Estimates, from a fitted model

For each compound: ML-estimated bandgap [eV]; ML-estimated melting point [K]; ML-estimated linear thermal expansion coefficient [10⁻⁶/K]
Al₀.₀₄Ga₀.₉₆N: 3.42 2218 4.1
Mg₁.₆₅SrCu₀.₃₅N₂ (space group P-3m1, trigonal): 2.01 1551 11.4
KGaTe₂: 1.65 1040 27.5
Fe₂LiAuO₃F₂: 1.84 1180 13.0
Sr₃Nb₂ZnO₉: 3.83 1968 10.4
Fe0.1Mn0.9O: 3.44 1849 11.7
Li2AgF4 (space group P21/c): 2.09 776 22.8
P2MgMnO6: 5.33 1314 10.7